Cs14Ce7AgS22 (space group C2/m); ML-r2SCAN with spin–orbit coupling; coefficient α of the linear-in-k spin splitting in the conduction band: 0.0000 eV Å
amorphous Co$_{64}$Hf$_{13}$W$_{12}$Ti$_{11}$; ML-r2SCAN meta-GGA (remark: a learned potential made the glass); average atomic coordination: 12.5
monoclinic ZnTlLiS$_{2}$ (space group C2/m, no. 12); ML-r2SCAN meta-GGA; DOS effective mass m$_{d}$* of the conduction band: 0.72 m_e
amorphous Se$_{43}$Sb$_{37}$Ag$_{20}$; ML-r2SCAN+rVV10 (remark: a learned potential made the glass); average atomic coordination: 3.7
orthorhombic PdZr$_{3}$B (space group Cmcm, no. 63); ML-r2SCAN meta-GGA; maximum plasma frequency: 3.35 eV
AlRu6Sn (space group P-3m1); ML-r2SCAN meta-GGA; universal elastic anisotropy index: 0.62
monoclinic Al$_{4}$CaSe$_{7}$ (space group Pc, no. 7), at 300 kelvin; ML-r2SCAN+rVV10; frequency below which phonons contribute 90% of κ$_{L}$: 194 cm^-1
triclinic BiIn$_{2}$Ca$_{2}$ (space group P$\bar{1}$, no. 2); ML-r2SCAN+rVV10; elastic stiffness constant C$_{44}$: 19.6 GPa